{"formula": "Ir2Mg4S4Te6Zn3", "sg": "P21/m, no. 11", "xc": "ML-DFT (r2SCAN)", "ε∞ (r2SCAN)": 8.5}
{"formula": "C2H12N6O6S2Zn", "sg": "Fdd2, no. 43", "xc": "ML-DFT (r2SCAN)", "high-frequency dielectric constant ε∞": 2.54}